# Values estimated by a neural network for possibly hypothetical materials (not simulated directly)

Task: estimate the ML-r2SCAN+rVV10 with HSE06 band edges result for monolayer MoSe2 on TaS2 (remark: this method failed a lab check).
Answer: n-SBH 1.77 eV

Task: estimate the ML-r2SCAN+rVV10 with HSE06 band edges result for monolayer GeSe on TiC(100) (remark: this method failed a lab check).
Answer: n-SBH 1.25 eV

Task: estimate the ML-r2SCAN+rVV10 with HSE06 band edges result for 1L phosphorene supported on Cu (111) (remark: this method failed a lab check).
Answer: n-SBH 0.46 eV

Q: What does ML-r2SCAN+rVV10 with HSE06 band edges give for 1L MoSi2N4 supported on CoSi2 (110) (remark: this method failed a lab check)?
A: The n-SBH is 1.14 eV.

Q: What does ML-r2SCAN+rVV10 with HSE06 band edges give for 1L SnO supported on Mg (10-10) (remark: this method failed a lab check)?
A: The n-SBH is 1.48 eV.

Q: What does ML-r2SCAN+rVV10 with HSE06 band edges give for 1L InSe supported on CoSi2 (111) (remark: this method failed a lab check)?
A: The n-SBH is 0.74 eV.

Q: What does ML-r2SCAN+rVV10 with HSE06 band edges give for 1L WSe2 supported on Au (111) (remark: this method failed a lab check)?
A: The n-SBH is 0.93 eV.

Task: estimate the ML-r2SCAN+rVV10 with HSE06 band edges result for 1L SnSe supported on Fe (110) (remark: this method failed a lab check).
Answer: n-SBH 0.76 eV

Task: estimate the ML-r2SCAN+rVV10 with HSE06 band edges result for 1L arsenene supported on Ru (11-20) (remark: this method failed a lab check).
Answer: n-SBH 1.05 eV

Task: estimate the ML-r2SCAN+rVV10 with HSE06 band edges result for 1L SnS supported on Zr (0001) (remark: this method failed a lab check).
Answer: n-SBH 1.06 eV

Task: estimate the ML-r2SCAN+rVV10 with HSE06 band edges result for 1L WS2 supported on Cd (0001) (remark: this method failed a lab check).
Answer: n-SBH 0.32 eV

Task: estimate the ML-r2SCAN+rVV10 with HSE06 band edges result for 1L arsenene supported on 1T-TaSe2 (remark: this method failed a lab check).
Answer: n-SBH 1.26 eV